Neural-network predictions for known or invented materials (not simulated directly)

crystal, functional, remark, average bond length d_avg [Å]
"glassy AlON (42.4 at.% Al, 45.5 at.% O and 12.1 at.% N)", ML-r2SCAN+rVV10, a learned potential made the glass, 1.825
"glassy niobium zirconium lanthanum oxide (Zr/(Nb+Zr+La) = 0.34, La/(Nb+Zr+La) = 0.18)", ML-r2SCAN+rVV10, a learned potential made the glass, 2.148
amorphous Si96Zn4 oxynitride with 23% N, ML-r2SCAN+rVV10, a learned potential made the glass, 1.668
"glassy lanthanum aluminum zinc oxide (Al/(La+Al+Zn) = 0.3, Zn/(La+Al+Zn) = 0.14)", ML-r2SCAN+rVV10, a learned potential made the glass, 2.276
"glassy S-Ge-Sb-Te (22 at.% Ge, 15 at.% Sb and 12 at.% Te, balance S)", ML-r2SCAN+rVV10, a learned potential made the glass, 2.404
"glassy As-S-Ge (15 at.% S and 12 at.% Ge, balance As)", ML-r2SCAN+rVV10, a learned potential made the glass, 2.442
"glassy aluminum zirconium hafnium niobium oxide (Zr/(Al+Zr+Hf+Nb) = 0.35, Hf/(Al+Zr+Hf+Nb) = 0.18, Nb/(Al+Zr+Hf+Nb) = 0.05)", ML-r2SCAN+rVV10, a learned potential made the glass, 2.011
"glassy Se-Al-Te (38 at.% Al and 23 at.% Te, balance Se)", ML-r2SCAN+rVV10, a learned potential made the glass, 2.433